Sr₅Ga₃O₁₃ in P6₃/m was studied in ML-DFT (r2SCAN), where its vibrational contribution to the free energy at 200 K equals 41.2 meV/atom.
Within ML-r²SCAN+U, CeOBr in P4/nmm is found to have a modulus of elasticity in tension of 71 GPa.
TiO(TeO₃) in Ima2 was studied in ML-r²SCAN+SOC, where its spin splitting ΔCB equals 6.1 meV.
Within ML-r²SCAN+SOC, RaTeO₃ in I4₁/a is found to have a r²SCAN energy gap with spin-orbit interaction of 3.76 eV.